Estimates from a network trained on simulations for possibly hypothetical materials:

With ML-r2SCAN, we obtain for TbNb4Ge2 (Cmmm, orthorhombic) (remark: 4f moments left out) a total magnetic moment per atom of 0.000 μB per atom. With ML-r²SCAN+U, we obtain for double perovskite Bi2NiMnO6 (P2_1/c, monoclinic) a total magnetic moment per atom of 0.520 μB per atom. Calculations on PdPt2Ga2 (R-3m) with ML-r2SCAN yield a total magnetic moment per atom of 0.000 μB per atom. Calculations on P3InO5 (P2_1/m, monoclinic) with ML-r²SCAN+U+rVV10 yield a total magnetic moment per atom of 0.000 μB per atom. Calculations on Sc3Ni7B2 (P63/mmc) with ML-r2SCAN yield a total magnetic moment per atom of 0.000 μB per atom. Calculations on SrYMg2Zn8 (R3m) with ML-r2SCAN yield a total magnetic moment per atom of 0.000 μB per atom. With ML-r2SCAN, we obtain for Tc7CN2 (P-6m2, hexagonal) a total magnetic moment per atom of 0.000 μB per atom. With ML-r2SCAN, we obtain for Pu3In (Pm-3m, cubic) a total magnetic moment per atom of 2.338 μB per atom.